Machine-learning estimates, not calculations

InSe(0001) [P6̄m2] covered by orthorhombic Co₂Si(001) | estimated r2SCAN+rVV10 (remark: this method failed a lab check: work of separation) | interface separation energy 1.15 J/m²
P6/mmm YCu5(11-21) on P6/mmm ZrB2(10-11) | estimated r2SCAN+rVV10 | interface separation energy 3.27 J/m²
cubic HoNiSb(110) covered by hexagonal Er(0001) | estimated r2SCAN+rVV10 (remark: this method failed a lab check: work of separation) | interface separation energy 2.47 J/m²
tetragonal LaOBr(001) covered by cubic CsAu(110) | estimated r2SCAN+rVV10 | interface separation energy 0.28 J/m²
orthorhombic CuSe₂(101) covered by tetragonal WB(001) | estimated r2SCAN+rVV10 | interface separation energy 1.94 J/m²
cubic YbIn(100) covered by orthorhombic NiB(010) | estimated r2SCAN+rVV10 | interface separation energy 2.51 J/m²
tetragonal RuO₂(110) covered by cubic LaSe(100) | estimated r2SCAN+rVV10 | interface separation energy 3.44 J/m²
orthorhombic Sr₂Nb₂O₇(010) covered by cubic Co₂MnGe(110) | estimated r2SCAN+rVV10 (remark: this method failed a lab check: work of separation) | interface separation energy 1.26 J/m²